ML-r²SCAN+rVV10 gives amorphous Zr81C11N4H4 at 2.191 g/cm³ (remark: a learned potential made the glass) a formation energy of -0.19 eV/atom.

ML-r²SCAN+rVV10 gives non-crystalline IGZO (Ga:In:Zn = 54:33:13) (remark: a learned potential made the glass) a formation energy of -1.88 eV/atom.

ML-r²SCAN+rVV10 predicts that non-crystalline zinc magnesium tin boron oxide (Mg/(Zn+Mg+Sn+B) = 0.35, Sn/(Zn+Mg+Sn+B) = 0.15, B/(Zn+Mg+Sn+B) = 0.06) (remark: a learned potential made the glass) has a formation energy of -2.09 eV/atom.

ML-r²SCAN+rVV10 predicts that amorphous Sn50Al24Ga15Zn11 oxide (remark: a learned potential made the glass) has a formation energy of -2.09 eV/atom.

ML-r²SCAN+rVV10 predicts that amorphous Sr72Co28 oxide (remark: a learned potential made the glass) has a formation energy of -2.62 eV/atom.

ML-r²SCAN+rVV10 predicts that non-crystalline indium lutetium zinc tin oxide (Lu/(In+Lu+Zn+Sn) = 0.1, Zn/(In+Lu+Zn+Sn) = 0.1, Sn/(In+Lu+Zn+Sn) = 0.08) (remark: a learned potential made the glass) has a formation energy of -1.95 eV/atom.

ML-r²SCAN+rVV10 gives non-crystalline Si0.3C0.7:H (40 at.% H, ρ = 2.255 g/cm³) (remark: a learned potential made the glass) a formation energy of 0.11 eV/atom.

ML-r²SCAN+rVV10 predicts that amorphous B42Si29Zr18Ba11 oxide (remark: a learned potential made the glass) has a formation energy of -2.98 eV/atom.

ML-r²SCAN+rVV10 predicts that amorphous Ni52Mg48 oxynitride with 11% N (remark: a learned potential made the glass) has a formation energy of -1.90 eV/atom.

ML-DFT-r2SCAN predicts that amorphous Fe55Co16P14W15 (remark: a learned potential made the glass) has a formation energy of 0.04 eV/atom.

ML-r²SCAN+rVV10 gives non-crystalline Nb-Ta-O (cation ratio Nb:Ta = 56:44) (remark: a learned potential made the glass) a formation energy of -2.92 eV/atom.

ML-r²SCAN+rVV10 predicts that amorphous Al79Si12Ca9 oxynitride with 17% N (remark: a learned potential made the glass) has a formation energy of -2.86 eV/atom.

ML-r²SCAN+rVV10 gives amorphous Si82Ba13P5 oxide (remark: a learned potential made the glass) a formation energy of -3.00 eV/atom.

ML-r²SCAN+rVV10 gives amorphous Si20Te49Se31 (remark: a learned potential made the glass) a formation energy of -0.11 eV/atom.

ML-r²SCAN+rVV10 predicts that non-crystalline lanthanum silicon zirconium oxide (Si/(La+Si+Zr) = 0.21, Zr/(La+Si+Zr) = 0.21) (remark: a learned potential made the glass) has a formation energy of -3.62 eV/atom.

ML-r²SCAN+rVV10 gives amorphous Zn78Mo14Mg8 oxide (remark: a learned potential made the glass) a formation energy of -1.83 eV/atom.

ML-r²SCAN+rVV10 predicts that non-crystalline Sn-Si-O (cation ratio Sn:Si = 75:25) (remark: a learned potential made the glass) has a formation energy of -1.99 eV/atom.

ML-DFT-r2SCAN predicts that a-Al-Zr-Ta (40 at.% Zr and 14 at.% Ta, balance Al) (remark: a learned potential made the glass) has a formation energy of -0.23 eV/atom.

ML-r²SCAN+rVV10 predicts that non-crystalline hafnium aluminum zirconium oxide (Al/(Hf+Al+Zr) = 0.31, Zr/(Hf+Al+Zr) = 0.28) (remark: a learned potential made the glass) has a formation energy of -3.57 eV/atom.

ML-r²SCAN+rVV10 predicts that non-crystalline Ga-Al-In-O (cation ratio Ga:Al:In = 50:45:5) (remark: a learned potential made the glass) has a formation energy of -2.52 eV/atom.

ML-r²SCAN+rVV10 predicts that non-crystalline zirconium bismuth titanium oxide (Bi/(Zr+Bi+Ti) = 0.37, Ti/(Zr+Bi+Ti) = 0.26) (remark: a learned potential made the glass) has a formation energy of -2.80 eV/atom.

ML-r²SCAN+rVV10 gives non-crystalline BGeAlON (19.5 at.% B, 11.6 at.% Ge, 10.4 at.% Al, 39.8 at.% O and 18.7 at.% N) (remark: a learned potential made the glass) a formation energy of -1.87 eV/atom.

ML-DFT-r2SCAN gives a-Co-B-Nb (17 at.% B and 11 at.% Nb, balance Co) (remark: a learned potential made the glass) a formation energy of 0.01 eV/atom.

ML-r²SCAN+rVV10 gives non-crystalline tellurium scandium gallium oxide (Sc/(Te+Sc+Ga) = 0.19, Ga/(Te+Sc+Ga) = 0.14) (remark: a learned potential made the glass) a formation energy of -1.65 eV/atom.